AlAs/In0.8125Al0.1875P on GaAs(001) was studied in ML-HSE06 with spin–orbit coupling (remark: this method failed a lab check), where its hole barrier from the first layer into the second equals -0.07 eV.
Hg0.25Zn0.625Cd0.125S/GaAs on InP(001) was studied in ML-HSE06 with spin–orbit coupling (remark: this method failed a lab check), where its hole barrier from the first layer into the second equals -1.07 eV.
the junction between ZnCdTe (Zn fraction 0.625) and InAsP (P fraction 0.125) on GaSb(001) was studied in ML-HSE06 with spin–orbit coupling (remark: this method failed a lab check), where its hole barrier from the first layer into the second equals 0.03 eV.
Si0.8125Ge0.1875/Si0.03125Ge0.96875 on Si0.75Ge0.25(001) was studied in ML-HSE06 with spin–orbit coupling (remark: this method failed a lab check), where its hole barrier from the first layer into the second equals -0.80 eV.
the junction between InAlP (In fraction 0.6875) and InGaAs (In fraction 0.125) on Ge(110) was studied in ML-HSE06 with spin–orbit coupling (remark: this method failed a lab check), where its hole barrier from the first layer into the second equals -0.59 eV.
the junction between CdS and InGaAs (In fraction 0.3125) on GaAs(001) was studied in ML-HSE06 with spin–orbit coupling (remark: this method failed a lab check), where its hole barrier from the first layer into the second equals -1.46 eV.
the junction between GaAsP (P fraction 0.0625) and AlGaAs (Al fraction 0.125) on In0.125Al0.875P(110) was studied in ML-HSE06 with spin–orbit coupling (remark: this method failed a lab check), where its hole barrier from the first layer into the second equals 0.04 eV.
the junction between In0.1875Al0.125Ga0.6875As0.8125P0.1875 and CdS on InAs(110) was studied in ML-HSE06 with spin–orbit coupling (remark: this method failed a lab check), where its hole barrier from the first layer into the second equals 1.33 eV.
the junction between In0.3125Al0.3125Ga0.375As0.3125Sb0.6875 and InGaP (In fraction 0.25) on GaAs(001) was studied in ML-HSE06 with spin–orbit coupling (remark: this method failed a lab check), where its hole barrier from the first layer into the second equals 1.22 eV.
Within ML-HSE06 with spin–orbit coupling, the junction between InGaAs (In fraction 0.125) and Hg0.3125Zn0.6875S0.5625Se0.4375 on GaAs(001) (remark: this method failed a lab check) is found to have a hole barrier from the first layer into the second of 0.88 eV.
Within ML-HSE06 with spin–orbit coupling, GaAs/GaAs0.8125P0.1875 on GaAs0.5Sb0.5(001) (remark: this method failed a lab check) is found to have a hole barrier from the first layer into the second of 0.02 eV.
In0.5625Ga0.4375As/GaAs0.0625Sb0.9375 on AlSb(001) was studied in ML-HSE06 with spin–orbit coupling (remark: this method failed a lab check), where its hole barrier from the first layer into the second equals -0.36 eV.